Values estimated by a neural network for known or invented materials (not first-principles results).

According to ML-r²SCAN + SOC, Sb$_2$TeS$_8$ in C2/m has a conduction-band spin splitting Δ$_c$ of 0.0 meV.
According to ML-r²SCAN + SOC, Rb$_5$Ag$_5$B$_7$Pt$_3$O$_{20}$ in P1 has a conduction-band spin splitting Δ$_c$ of 0.5 meV.